Surrogate-model predictions for possibly hypothetical materials

* Al0.5625Ga0.4375As0.875P0.125/GaSb0.125P0.875 interface on GaAs(001): ML-HSE06 + SOC (remark: this method failed a lab check) VBO (Al0.5625Ga0.4375As0.875P0.125 − GaP0.875Sb0.125) -0.31 eV